Rough figures, taken from calculations and perturbed at random.

For the free energy of segregation to grain boundaries for P in Ru at 600 K, the approximate r²SCAN value is -0.96 eV.
Note on a pair made of a substitutional Al dopant and a substitutional Bi dopant in Ge: binding energy (positive if they attract) (between neutral defects) with approximate HSE06 is about 1.13 eV.
The approximate r²SCAN functional places the segregation energy (from the interior of Si) for F (interstitial) at the boundary between the Si0.75Ge0.25 layer and the underlying Si(001) (at a coverage of 1.69 × 10¹⁴ atoms cm⁻²) (remark: the alloy is an ordered stand-in) at about -0.1 eV.
Evaluating the unrelaxed work of separation for crystalline V3Ru on amorphous Al2O3 with 2 O/nm² between them (remark: a learned potential made the glass) with approximate r²SCAN gives about 2.54 J/m².
With approximate HSE06, the metastable transition level below conduction band (+5/+4) for a pair made of S substituting for O and S substituting for O in monoclinic HfO2 (#14) (remark: a level of S_O–S_O may be missing) is about 5.28 eV.
Density functional theory with approximate r²SCAN puts the metastable transition level above valence band (0/-1) for a pair made of Zr substituting for Sc and a Sc vacancy in cubic Sc2O3 (#206) at about 0.8 eV.
In the approximate r²SCAN description of the As–vacancy pair moving on the Si sublattice in 3C-SiC (neutral, unpaired electrons: 1), the top of the highest hop in which the guest moves is about 4.55 eV.
Using approximate r²SCAN+rVV10 with HSE06 band edges, we find that the hole barrier from the lower sheet into the upper for a lanthanum oxychloride/scandium oxybromide van der Waals heterostructure (remark: this method failed a lab check: barrier for holes) is -0.02 eV.
For the valence offset (film less substrate) of R-3m RbNdSe2(10-14) on P4mm PbTiO3(100) (remark: 4f levels left out), approximate r²SCAN+rVV10 with HSE06 band edges yields about 1.6 eV.
For Zn migration by the interstitial mechanism in Sc2O3 (Ia-3, bixbyite, charge 0), we find the approximate r²SCAN migration barrier (in all three dimensions) to be 0.76 eV.
At the approximate r²SCAN level, the activation energy of diffusion for the Mg–vacancy pair moving on the Pt sublattice in Pt is about 1.81 eV.
The table lists the approximate HSE06 partition energy (inside In0.25Ga0.75As less inside GaAs) for Ga- or In-site Mg at the In0.25Ga0.75As-on-GaAs(001) interface (at a coverage of 1.56 × 10¹⁴ atoms cm⁻²) as about -0.3 eV.
